Estimates, from a fitted model

Columns: ML-estimated band gap [eV]; ML-estimated linear expansion coefficient [10⁻⁶ K⁻¹]; ML-estimated formation enthalpy [eV/atom]
La5Ir2N3O19 1.8, 13, -2.1
SnP2 [Pbam] 1.0, 12, -0.13
Rb2Sc2Se7 1.6, 22, -1.3
Ti0.98Fe1.02O3 1.5, 9, -2.6
CaAl2Ge3O10 5.7, 4.1, -2.6
C0.95Se0.05 2.0, 9, 0.09
NdBiTe2O9 3.1, 9, -1.8
YbZn1.2Cd0.8Sb2 0.36, 15, -0.50
SH10Ge5 4.1, 25, 0.07
Ca2CoClO3 [P4/nmm] 2.0, 16, -2.5
KYSnS4 2.5, 16, -1.5
OsBiO 0.38, 9, -0.46
SnH5CI1.02Br1.98N2 [Amm2] 2.0, 28, -0.36
Tl2CuS4I 1.4, 17, -0.25
C39.85N0.15H42 3.6, 34, 0.05
GdAu2SbO6 [Pnma] 2.2, 8, -1.6
AuFeO3 1.5, 7.9, -0.9
LaCN2F 4.0, 17, -1.8
Sr3N0.92O0.06Sb0.98Nb0.02 1.1, 13, -1.1
KY(SO3)2 5.8, 21, -2.3
CsO12Si2V3 2.6, 11, -2.6
TaCd3(TeCl3)2 2.3, 22, -1.1
Rb2Br6Se 2.1, 41, -1.0
N0.75C0.25 3.9, 34, 0.59